In0.5Al0.0625Ga0.4375As–In0.75Ga0.25As0.25P0.75 heterointerface (substrate: InP(110)); ML-HSE06+SOC (remark: this method failed a lab check); valence band offset E_v(In0.5Al0.0625Ga0.4375As) − E_v(In0.75Ga0.25As0.25P0.75) 0.25 eV
GaAs0.9375P0.0625–Zn0.6875Cd0.3125Se0.25Te0.75 heterointerface (substrate: GaP(001)); ML-HSE06+SOC (remark: this method failed a lab check); valence band offset E_v(GaAs0.9375P0.0625) − E_v(Zn0.6875Cd0.3125Se0.25Te0.75) -0.26 eV
Na(110) (Im-3m)/GaAs(100) (F-43m); ML-r²SCAN+rVV10 (remark: this method failed a lab check); work of interfacial separation 1.17 J/m²
SrGa3Al4 [P4/mmm, tetragonal], neutral Al vacancy defect, Al-rich growth conditions; ML-PBEsol; defect formation energy 0.69 eV
Zn(0001) on Zr-ended orthorhombic perovskite-structured CaZrO3(010); ML-r²SCAN+rVV10 (remark: this method failed a lab check); work of separation (WoS) 0.79 J/m²
Zn2Sn [Imm2, orthorhombic]; ML-r2SCAN; unscreened plasma frequency 7.65 eV
Sr4GaNbO8 [P21/c, monoclinic], F at the O position; ML-HSE06 (remark: further charges may be stable); transition level ε(0/-) measured from the VBM 4.34 eV
Pd(001) on zircon-structured ScPO4(100); ML-r²SCAN+rVV10 (remark: this method failed a lab check); work of separation (WoS) 0.82 J/m²
CaZnSe2(210) surface [P-4m2, tetragonal]; ML-r²SCAN+rVV10; valence band maximum below the vacuum level 5.42 eV
InAg2Si2(001) surface [I4/mmm, tetragonal]; ML-r2SCAN; WF 4.17 eV
LaCoSi3 [I4mm, tetragonal]; ML-r²SCAN+rVV10; predicted band gap E_g 0.00 eV
HgZn3Te4 [Pmn21], Li on Hg's site; an ML model of the study of a defect (r²SCAN+rVV10, against HSE06's band edges, with one trapped carrier's self-interaction removed) (remark: further charges may be stable); E_f(defect) at E_F = (E_V + E_C)/2 for the most favorable chemical potentials -0.14 eV